Estimates for ideal, clean interfaces

{"formula": "I4₁/amd Sn(100)/P6/mmm LaGa₂(101̄2) junction", "xc": "surrogate r2SCAN+rVV10", "work per unit area to separate the interface into two free surfaces [J m-2]": 1.8}
{"formula": "I4/mcm Ta₂B(101)/R3̄m Sb(0001) junction", "xc": "surrogate r2SCAN+rVV10", "work per unit area to separate the interface into two free surfaces [J m-2]": 2.56}
{"formula": "Fm3̄m Rh(110)/Fm3̄m VN(100) junction", "xc": "surrogate r2SCAN+rVV10", "work per unit area to separate the interface into two free surfaces [J m-2]": 2.87}
{"formula": "Pm-3m TiRe(100) on Fm-3m PbF2(111)", "xc": "surrogate r2SCAN+rVV10", "remark": "this method failed a lab check: work of separation", "work per unit area to separate the interface into two free surfaces [J m-2]": 1.98}
{"formula": "Pnma Ca₂Si(100)/Fm3̄m GeTe(100) junction", "xc": "surrogate r2SCAN+rVV10", "work per unit area to separate the interface into two free surfaces [J m-2]": 1.28}
{"formula": "Fm-3m Ir2P(110) on R-3m NaTmS2(0001)", "xc": "surrogate r2SCAN+rVV10", "remark": "this method failed a lab check: work of separation", "work per unit area to separate the interface into two free surfaces [J m-2]": 0.47}
{"formula": "P4̄2₁c Pd₄Se(001)/Fm3̄m Ar(111) junction", "xc": "surrogate r2SCAN+rVV10", "remark": "this method failed a lab check: work of separation", "work per unit area to separate the interface into two free surfaces [J m-2]": 0.22}
{"formula": "P63/mmc K3P(0001) on Cmc21 Ge2ON2(110)", "xc": "surrogate r2SCAN+rVV10", "work per unit area to separate the interface into two free surfaces [J m-2]": 1.58}
{"formula": "F4̄3m TbNiSb(110)/R3̄m Ba₂PCl(101̄4) junction", "xc": "surrogate r2SCAN+rVV10", "work per unit area to separate the interface into two free surfaces [J m-2]": 1.04}
{"formula": "Fm3̄m SrO(100)/Fm3̄m LiH(100) junction", "xc": "surrogate r2SCAN+rVV10", "work per unit area to separate the interface into two free surfaces [J m-2]": 0.46}
{"formula": "P2₁/c LaVO₄(010)/Pm3̄m Ca₃SnO(110) junction", "xc": "surrogate r2SCAN+rVV10", "work per unit area to separate the interface into two free surfaces [J m-2]": 1.08}
{"formula": "Pm3̄m ScPt₃(111)/P6₃/mmc Re(0001) junction", "xc": "surrogate r2SCAN+rVV10", "work per unit area to separate the interface into two free surfaces [J m-2]": 5.07}
{"formula": "Pn-3m SiC2N4(100) on Fm-3m K2PtCl6(100)", "xc": "surrogate r2SCAN+rVV10", "work per unit area to separate the interface into two free surfaces [J m-2]": 0.76}
{"formula": "Pm3̄m TbMg(110)/I4₁/amd HfSiO₄(101) junction", "xc": "surrogate r2SCAN+rVV10", "remark": "this method failed a lab check: work of separation", "work per unit area to separate the interface into two free surfaces [J m-2]": 1.89}
{"formula": "P6/mmm VB₂(101̄1)/P6₃/mmc Ho(0001) junction", "xc": "surrogate r2SCAN+rVV10", "work per unit area to separate the interface into two free surfaces [J m-2]": 3.59}
{"formula": "Im3̄m Ta(110)/P3̄m1 MgI₂(0001) junction", "xc": "surrogate r2SCAN+rVV10", "remark": "this method failed a lab check: work of separation", "work per unit area to separate the interface into two free surfaces [J m-2]": 0.29}